Machine-learning estimates, not calculations

β-Ga2O3, P_O-Sb_Ga pair by ML-predicted HSE06 -> association energy for P_O(-1) + Sb_Ga(+2) → P_O–Sb_Ga(+1) 1.56 eV
wurtzite GaN, Si_Ga-Cu_i complex by surrogate HSE06 -> binding energy associated with Si_Ga(+1) + Cu_i(-1) → Si_Ga–Cu_i(0) 0.83 eV
4H-SiC (P63mc), nearest-neighbour configuration of the Au_Si substitutional defect and the Sb_Si substitutional defect by estimated HSE06 -> binding energy (attraction positive) for Au_Si(-1) + Sb_Si(+1) → Au_Si–Sb_Si(0) 0.51 eV
monoclinic HfO2 (P21/c), extra Cu atom between lattice sites in the first coordination shell of Te at a site normally held by O by estimated HSE06 -> binding energy evaluated at the host's own trapped hole's level -3.23 eV
diamond cubic Si (Fd-3m), As_Si-Cr_i complex by estimated HSE06 -> binding energy with the Fermi level at mid-gap -0.41 eV
h-BN (P63/mmc), Ge substituting for B next to substitutional Sc on the B sublattice by estimated HSE06 -> equilibrium binding energy at mid-gap 0.19 eV
monoclinic ZrO2 (P21/c), single Ta atom replacing Zr with the C interstitial as its nearest neighbour by ML-estimated HSE06 -> charge-conserving binding energy for Ta_Zr(0) + C_i(-2) → Ta_Zr–C_i(-2) 0.55 eV
InGaZnO4 (P2/m), Ti_Ga-W_In pair, an ordered alloy by surrogate HSE06 -> binding energy for all-neutral constituents -0.21 eV
bulk 2H-MoS2, interstitial Fe next to interstitial Fe by ML-HSE06 -> energy lowering upon pairing, Fe_i(0) + Fe_i(+1) → Fe_i–Fe_i(+1) 0.33 eV
zinc-blende GaAs, Mg atom occupying a Ga site paired with Nb substituting for Ga by ML-predicted HSE06 -> pair binding energy (Mg_Ga(-1) + Nb_Ga(0) → Mg_Ga–Nb_Ga(-1)) 0.05 eV
α-quartz SiO2 (P3221), Na-on-Si substitution directly beside an extra Fe atom between lattice sites by ML-estimated HSE06 -> energy gain upon Na_Si(-3) + Fe_i(+1) → Na_Si–Fe_i(-2) 3.58 eV
cubic GaSb, nearest-neighbor pair of a N atom at an interstitial site and Br in place of one Sb atom by ML-predicted HSE06 -> binding energy with the Fermi level at the conduction band's bottom 0.67 eV
HfZrO4 (Pc), complex of Al at a Hf site and Ba in place of one Zr atom, an ordered alloy by surrogate HSE06 -> binding energy (positive if they attract) (Al_Hf(-1) + Ba_Zr(-2) → Al_Hf–Ba_Zr(-3)) 0.34 eV
α-Al2O3 (R-3c), K_i interstitial beside substitutional B on the Al sublattice by ML-HSE06 -> binding energy for E_F pinned at mid-gap 0.57 eV
zinc-blende SiGe (F-43m), As on Ge's site next to a vacancy of Ge, an ordered alloy by ML-HSE06 -> binding energy (positive if they attract) (As_Ge(+1) + v_Ge(-1) → As_Ge–v_Ge(0)) 0.55 eV
zinc-blende InP (F-43m), Be_In-C_P pair by ML-HSE06 -> neutral-state association energy -0.19 eV
α-quartz GeO2, Ag_Ge-Hf_Ge complex by ML-HSE06 -> pair binding energy at total charge -3 0.26 eV
cubic Y2O3 (Ia-3), Sc-on-Y substitution adjacent to P on the O sublattice by ML-estimated HSE06 -> fixed-charge binding energy for P_O(+7) + Sc_Y(0) → P_O–Sc_Y(+7) 1.02 eV
bulk 2H-WSe2, In on W's site next to Nb on W's site by ML-estimated HSE06 -> binding energy for E_F pinned at mid-gap -0.65 eV
bixbyite In2O3, nearest-neighbour pair of substitutional Na on the In site and a single K interstitial by ML-estimated HSE06 -> neutral complex dissociation energy 2.68 eV
C (Fd-3m), F_i interstitial beside Mg substituting for C by surrogate HSE06 -> association energy for Mg_C(-1) + F_i(-1) → Mg_C–F_i(-2) 0.91 eV
Si2N2O (Cmc21), Be_Si substitution next to a N_O substitution by ML-HSE06 -> complex binding energy for total charge +2 3 eV
rutile SnO2, C in place of one O atom beside Be replacing a Sn atom by ML-estimated HSE06 -> stabilization energy of the pair in Be_Sn(-1) + C_O(+6) → Be_Sn–C_O(+5) 5.1 eV
romarchite (SnO), complex of indium at a tin site and an extra, interstitial iron atom by estimated HSE06 -> binding energy (Fermi level at the valence band's top) 0.69 eV
tetragonal SrTiO3, hydrogen interstitial beside molybdenum substituting for strontium by surrogate HSE06 -> complex binding energy for total charge +1 0.48 eV
B1 MgO, H interstitial beside Mn on the Mg site by estimated HSE06 -> energy released by the reaction Mn_Mg(+2) + H_i(+1) → Mn_Mg–H_i(+3) -0.74 eV
wurtzite AlN, Cd on Al's site next to Zn on Al's site by estimated HSE06 -> binding energy (positive if they attract) (Fermi level at mid-gap) -0.56 eV
zincite (ZnO), single Cu interstitial adjacent to substitutional Sc on the Zn site by surrogate HSE06 -> binding energy evaluated at the valence band's top -1 eV